Neural-network predictions (not first-principles results)

Calculations on Fe$_{5}$Hf (No. 216) with ML-r2SCAN meta-GGA yield a bulk over shear modulus of 1.80.
With ML-r2SCAN meta-GGA, we obtain for Co$_{2}$Ga$_{5}$Mn$_{5}$Sc$_{2}$ (No. 164) a bulk over shear modulus of 1.57.